Estimated by a model fitted to DFT

According to estimated DFT-HSE06, Cu at an interstitial site adjacent to Cl at an interstitial site (Cu_i–Cl_i) in h-BN (remark: shallow levels aren't counted) has a transition level above valence band (-1/-2) of 5.32 eV.